Machine-learning estimates, not calculations

- Zr<sub>2</sub>InN(0001)/strontium carbonate (100): surrogate r²SCAN+rVV10 (remark: this method failed a lab check: work of separation) work of separation 1.33 J/m2